We used a machine-learned model to estimate what the named method would give for every value below; these are not calculations or measurements. Some random noise has been added.

At the ML-estimated r²SCAN level, the best-site segregation energy for one As atom in place of a host Ge atom at the boundary between Ge(111) and a film of Na (bcc) (remark: an idealized interface) is about -1.42 eV.
For the best-site segregation energy for In on the Si sublattice located at the SiGe(110)/Mg boundary (remark: an idealized interface), the ML-estimated r²SCAN value is -1.01 eV.
We report the ML-estimated r²SCAN bulk-to-interface transfer energy (dopant energy at the best interface site minus that in the semiconductor) for substitutional Mg sitting between the W (bcc) film and the Ge(111) surface (remark: an idealized interface) as -1.9 eV.
The ML-estimated r2SCAN+rVV10 relaxed work of separation (cost per unit area of detaching the film, with the impurity on the more favourable face) for the interface between Au(111) and RuO2(100) containing 3.1 atoms/nm² of Cr (remark: this method has passed no lab check, and failed one on pairs that react) is 0.9 J m⁻².
[ML-estimated r²SCAN] The solute segregation energy (energy with the dopant at its preferred interface site less that with it in the semiconductor) for an interstitial Cr atom where Cr3Si (A15) meets Si(110) (remark: an idealized interface) is -2.3 eV.
In the ML-estimated r²SCAN description of a single Sn atom replacing Si at the interface of SiGe(001) with an overlayer of a-Al0.9Mg0.1O1.45 (remark: an idealized interface; a learned potential made the glass), the interface segregation energy (referenced to the dopant inside the semiconductor, negative if the best interface site attracts it) is -0.5 eV.
Next is C on Si's site next to Cu on Ge's site in zinc-blende SiGe (F-43m, an ordered alloy), where ML-estimated HSE puts the binding energy (positive if they attract) (between neutral defects) at 0.14 eV.
Evaluating the binding energy for neutral pair from neutral constituents (energy released on pairing) for the Cl-Zr pair (Cl$_{Ge}$–Zr$_{i}$) in Ge with ML-estimated HSE gives 2.6 eV.
Question: For Zn replacing Si paired with Sc replacing Si in quartz (silica) (P3₂21), what is the binding energy (positive = bound) for neutral defects in ML-estimated HSE? Answer: 0.8 eV.
